## Ca₆PdAs₂S₃ [C2/m]
ML-r2SCAN results
heat of formation: -1.8 eV per atom

## Ba3SbO6 [P21/c]
ML-r2SCAN results
heat of formation: -2.4 eV per atom

## Ti₃B₄N [R3̄m]
ML-r2SCAN results
heat of formation: -1.3 eV per atom

## ZnBeSe₂ [R3m]
ML-r2SCAN+rVV10 results
heat of formation: -0.8 eV per atom